Estimated by a model fitted to DFT

## C15 YRh2 (111) on top of anti-ThCr2Si2-type Gd2BiO2 (001)
ML-r2SCAN+rVV10 results
work of separation: 2.81 J/m²

## hexagonal Co (0001) on top of hexagonal Ru (10-10)
ML-r2SCAN+rVV10 results
work of separation: 4.86 J/m²

## hexagonal ZnO (10-10) on top of cubic Li2Te (111)
ML-r2SCAN+rVV10 results
work of separation: 1.01 J/m²

## orthorhombic V3B4 (112) on top of TiSi2 (001) [Fddd]
ML-r2SCAN+rVV10 results
work of separation: 3.89 J/m²

## Pb (001) bonded to Ti-terminated 211 MAX-structured Ti2SC (0001)
ML-r2SCAN+rVV10 results
remark: this method has passed no lab check, and failed one on pairs that react
work of separation: 2.48 J/m²

## orthorhombic PdSi (111) on top of hexagonal LaZn5 (10-10)
ML-r2SCAN+rVV10 results
work of separation: 2.93 J/m²

## hexagonal Tm (10-11) on top of cubic LaZn (110)
ML-r2SCAN+rVV10 results
work of separation: 2.05 J/m²

## D022 NbGa3 (101) on top of tetragonal Nb3Si2 (100)
ML-r2SCAN+rVV10 results
work of separation: 3.66 J/m²

## cubic CsBr (100) on top of tetragonal CdSiAs2 (101)
ML-r2SCAN+rVV10 results
work of separation: 0.35 J/m²

## R-3m PdCoO2(0001) on Fm-3m NaBr(110)
ML-r2SCAN+rVV10 results
remark: this method failed a lab check: work of separation
work of separation: 1.1 J/m²

## rhombohedral Ti5Al2C3 (0001) on top of cubic ZnS (110)
ML-r2SCAN+rVV10 results
remark: this method failed a lab check: work of separation
work of separation: 2.95 J/m²

## Pm-3n V3Sb(100) on Pnma MoO3(100)
ML-r2SCAN+rVV10 results
remark: this method failed a lab check: work of separation
work of separation: 2.57 J/m²

## rhombohedral Ni3Se2 (10-11) on top of zircon-type ZrSiO4 (110)
ML-r2SCAN+rVV10 results
remark: this method failed a lab check: work of separation
work of separation: 0.41 J/m²

## tetragonal K2PdCl4 (100) on top of tetragonal BaS3 (101)
ML-r2SCAN+rVV10 results
work of separation: 0.46 J/m²

## Pm-3m K3AuO(100) on Pbam Pb3O4(100)
ML-r2SCAN+rVV10 results
work of separation: 0.76 J/m²

## fcc Ag (111) on top of CsCl-type SmRh (100)
ML-r2SCAN+rVV10 results
work of separation: 2.74 J/m²

## orthorhombic BaZnF4 (010) on top of cubic BaZrO3 (100)
ML-r2SCAN+rVV10 results
work of separation: 1.04 J/m²

## Immm CsS(011) on Cmcm CaSO4(100)
ML-r2SCAN+rVV10 results
work of separation: 0.31 J/m²

## trigonal ZrTe2 (0001) on top of orthorhombic NiSi (001)
ML-r2SCAN+rVV10 results
work of separation: 0.78 J/m²

## R32 Ni3S2(01-12) on R32 Ni3Se2(11-20)
ML-r2SCAN+rVV10 results
work of separation: 2.89 J/m²

## hexagonal PtSn (10-11) on top of tetragonal PtS (100)
ML-r2SCAN+rVV10 results
remark: this method failed a lab check: work of separation
work of separation: 2.23 J/m²

## Pm-3m YbIn(111) on I4/mmm In(101)
ML-r2SCAN+rVV10 results
work of separation: 1.66 J/m²

## Fm-3m Co2MnSi(110) on I4/mcm V5Si3(110)
ML-r2SCAN+rVV10 results
work of separation: 4.5 J/m²

## hexagonal NbN (10-12) on top of chalcopyrite MgGeP2 (101)
ML-r2SCAN+rVV10 results
remark: this method failed a lab check: work of separation
work of separation: 2.82 J/m²

## Ti(0001) on VSi2(0001) (C40 structure)
ML-r2SCAN+rVV10 results
remark: this method has passed no lab check, and failed one on pairs that react
work of separation: 4.67 J/m²

## P63/mmc Cd(0001) on Pnnm Bi2O2S(021)
ML-r2SCAN+rVV10 results
remark: this method failed a lab check: work of separation
work of separation: 0.51 J/m²

## P42/m PdS(001) on P42/mnm FeF2(110)
ML-r2SCAN+rVV10 results
work of separation: 0.61 J/m²

## Li (110) bonded to anti-anatase-structured Mo2N (101)
ML-r2SCAN+rVV10 results
remark: this method has passed no lab check, and failed one on pairs that react
work of separation: 2.51 J/m²

## orthorhombic Ag2GeS3 (100) on top of anti-Ruddlesden–Popper Ca4Bi2O (001)
ML-r2SCAN+rVV10 results
work of separation: 0.96 J/m²

## Ca (111) bonded to wurtzite-structured GaN (11−20)
ML-r2SCAN+rVV10 results
remark: this method failed its lab check
work of separation: 2.14 J/m²

## hexagonal Hf (0001) on top of tetragonal Ir3Si (001)
ML-r2SCAN+rVV10 results
work of separation: 6.23 J/m²

## pyrochlore La2Zr2O7 (110) on top of cubic Li2Se (110)
ML-r2SCAN+rVV10 results
work of separation: 0.63 J/m²